Estimates from a network trained on simulations for materials that may not exist (not simulated directly):

We ran ML-r2SCAN+rVV10 on ordered K$_{0.5}$Na$_{0.5}$Br in P-4m2 and found that its effective mass of holes is 2.88 m_e.
We ran ML-r²SCAN on the zirconium titanium nickel oxide ZrTi$_{3}$Ni$_{5}$O$_{13}$ in P1 and found that its effective mass of holes is 6.7 m_e.
When Ag$_{2}$VO$_{2}$(AsO$_{4}$) in P-1 is calculated with ML-r²SCAN, the effective mass of holes is 6.8 m_e.
We ran ML-r2SCAN+rVV10 on Rb$_{2}$PbGeCl$_{6}$ in P1 and found that its effective mass of holes is 0.266 m_e.
We ran ML-r2SCAN+rVV10 on K2ClBr in Pnma and found that its effective mass of holes is 4.2 m_e.
We ran ML-r²SCAN on K$_{2}$Rb$_{6}$NaGd$_{3}$H$_{18}$ in Amm2 and found that its effective mass of holes is 2.88 m_e.
When Bi$_{14}$O$_{20}$(WO$_{4}$) in C222$_{1}$ is calculated with ML-r²SCAN, the effective mass of holes is 6.0 m_e.
We ran ML-r²SCAN on KNa$_{2}$C$_{3}$S$_{3}$N$_{3}$ in Pnma and found that its effective mass of holes is 4.1 m_e.
When the zinc zirconium oxide ZnZrO$_{3}$ in P6$_{3}$mc is calculated with ML-r²SCAN, the effective mass of holes is 2.20 m_e.
We ran ML-r2SCAN+rVV10 on TlSrBr$_{2}$Cl in Cmcm and found that its effective mass of holes is 1.87 m_e.
We ran ML-r2SCAN+U on the lanthanum copper oxide La$_{18}$Cu$_{12}$O$_{41}$ in Cm and found that its effective mass of holes is 1.94 m_e.
We ran ML-r²SCAN on the barium calcium aluminum nitride BaCa$_{2}$Al$_{2}$N$_{4}$ in Cm and found that its effective mass of holes is 1.67 m_e.
When Sn$_{3}$Te$_{7}$Mo$_{7}$O$_{16}$F$_{44}$ in Pmn2$_{1}$ is calculated with ML-r2SCAN+rVV10, the effective mass of holes is 17.6 m_e.
We ran ML-r²SCAN on K$_{2}$La$_{2}$Zn$_{3}$Se$_{5}$O$_{14}$ in P3 and found that its effective mass of holes is 3.7 m_e.
We ran ML-r2SCAN+rVV10 on Rb$_{2}$AgPo in Fm-3m and found that its effective mass of holes is 1.13 m_e.
We ran ML-r²SCAN on BiPS$_{4}$ in I4$_{1}$/acd and found that its effective mass of holes is 2.13 m_e.
We ran ML-r²SCAN on Fr2HgIrF8 in P2/m and found that its effective mass of holes is 14.7 m_e.
When the barium lead zirconium oxide Ba$_{2}$PbZrO$_{6}$ in R-3 is calculated with ML-r²SCAN, the effective mass of holes is 1.98 m_e.
When CuPO$_{4}$ in C2/c is calculated with ML-r²SCAN, the effective mass of holes is 3.5 m_e.
We ran ML-r²SCAN on CaPtTeO$_{6}$ in P-31c and found that its effective mass of holes is 4.6 m_e.
When the rubidium barium plutonium oxide Rb$_{3}$Ba$_{2}$PuO$_{6}$ in C2/m is calculated with ML-r2SCAN+U, the effective mass of holes is 11.2 m_e.
We ran ML-r2SCAN, averaged at 300 K, over all directions on PdTaBO$_{6}$ in Pna2$_{1}$ and found that its average effective mass of holes is 3.6 m_e.
We ran ML-r2SCAN+U on K2CuIrO4 in P2/m and found that its effective mass of holes is 2.13 m_e.
We ran ML-r2SCAN+rVV10 on SiBi$_{2}$Se$_{4}$ in R-3m and found that its effective mass of holes is 0.36 m_e.